| compound | space group | method | result |
|---|---|---|---|
| Ti2In5 contact to GaSb (110) | - | ML-DFT (r2SCAN) | energy per unit interface area 0.7 J m-2 |
| orthorhombic Li2Co5Ag(021) | Pbam, No. 55 | ML-DFT (r2SCAN) | WF 3.6 eV |